the BaF₂₅Nb₃Sr₄ (010) surface (Cc) was studied in ML-r2SCAN, where its ionization potential (IP) equals 8.95 eV.
the Na₃SbSe₃ (100) surface (P2₁3) was studied in ML-r2SCAN+rVV10, where its ionization potential (IP) equals 4.92 eV.
Within ML-r2SCAN, the B₂Ba₄N₄O (130) surface (Cmce) is found to have an ionization potential (IP) of 2.59 eV.
Within ML-r2SCAN, the Al₂₇NP₂₆ (110) surface (F4̄3m) is found to have an ionization potential (IP) of 5.93 eV.
Within ML-r2SCAN+rVV10, the (1-10) surface of C13H14FeO5 (P-1) is found to have an ionization potential (IP) of 4.35 eV.
Within ML-r2SCAN+rVV10, the GdO₄Zr (101̄) surface (C2/m) is found to have an ionization potential (IP) of 6.04 eV.
Within ML-r2SCAN, the (110) surface of GeO2 (Pbcn) is found to have an ionization potential (IP) of 8.16 eV.
the Gd₂O₅Zr (001) surface (C2/c) was studied in ML-r2SCAN+U, where its ionization potential (IP) equals 5.45 eV.
the O₂SrZn (100) surface (Pna2₁) was studied in ML-r2SCAN, where its ionization potential (IP) equals 4.03 eV.
the Ge₃O₅Si (101) surface (P2₁) was studied in ML-r2SCAN, where its ionization potential (IP) equals 5.74 eV.
the Se₆SiSn₂ (111̄) surface (C2/c) was studied in ML-r2SCAN+rVV10, where its ionization potential (IP) equals 5.80 eV.
Within ML-r2SCAN+rVV10, the KSe₃Tl (110) surface (Cmc2₁) is found to have an ionization potential (IP) of 4.40 eV.
the HfLa₂MgO₆ (0001) surface (R3̄) was studied in ML-r2SCAN, where its ionization potential (IP) equals 4.82 eV.
Within ML-r2SCAN, the Al₂GaIn₉Sb₁₂ (010) surface (P1̄) is found to have an ionization potential (IP) of 4.75 eV.
the LaO₆V₃ (110) surface (P4₂) was studied in ML-r2SCAN, where its ionization potential (IP) equals 3.33 eV.
Within ML-r2SCAN+rVV10, the (101) surface of Rb2SmBr5 (Pnma) (remark: 4f levels left out) is found to have an ionization potential (IP) of 6.27 eV.
the Ba₂GeO₄ (110) surface (P4₂/mbc) was studied in ML-r2SCAN+rVV10, where its ionization potential (IP) equals 4.20 eV.
the Cu₃HfLiTe₄ (210) surface (P4̄3m) was studied in ML-r2SCAN+rVV10, where its ionization potential (IP) equals 4.69 eV.
Within ML-r2SCAN, the Ac₂O₄Sr (110) surface (I4̄2d) is found to have an ionization potential (IP) of 4.29 eV.
Within ML-r2SCAN+rVV10, the ordered KSe₀.₅S₀.₅ (110) surface (P4/mbm) is found to have an ionization potential (IP) of 3.43 eV.
Within ML-r2SCAN, the (001) surface of LiTi2N3 (Cmcm) is found to have an ionization potential (IP) of 4.99 eV.
The (20-3) surface of BaSnO3 (C2/m) was studied in ML-r2SCAN, where its ionization potential (IP) equals 5.03 eV.
the Mg₁₅O₄₈RuSi₁₆ (001) surface (Cm) was studied in ML-r2SCAN, where its ionization potential (IP) equals 4.21 eV.
Within ML-r2SCAN, the (010) surface of KLiH5C4O5 (P-1) is found to have an ionization potential (IP) of 5.48 eV.